Machine-learning estimates, not calculations

Compound & Theory & Remark & Work per unit area to separate the interface into two free surfaces [J m⁻²] \\
\hline
P63/mmc Hf(10-11) on P6/mmm NdGa2(10-11) & ML-estimated r2SCAN+rVV10 & - & 2.95 \\
P-3m1 Li$_2$CeN$_2$ (0001) covered by Fd-3m C (110) & ML-estimated r2SCAN+rVV10 & - & 1.12 \\
F-43m BN (110) covered by Pm-3m ErMg (100) & ML-estimated r2SCAN+rVV10 & this method failed a lab check: work of separation & 2.36 \\
R-3c Ga$_2$O$_3$ (01-12) covered by P4$_2$/n Hf$_3$Ge (110) & ML-estimated r2SCAN+rVV10 & this method failed a lab check: work of separation & 3.98 \\